Neural-network predictions:

ML-LDA predicts that triclinic C16H10N2O3 (#2) has an estimated direct gap Eg^dir of 1.91 eV.
ML-r2SCAN predicts that Cs3FePb2F9 (P-3m1) has an estimated direct gap Eg^dir of 2.00 eV.
ML-r2SCAN predicts that rhombohedral Cs2LiAlH6 (#166) has an estimated direct gap Eg^dir of 3.36 eV.
ML-HSE06 gives monoclinic K3Y2AcS6 (#12) an estimated direct gap Eg^dir of 3.76 eV.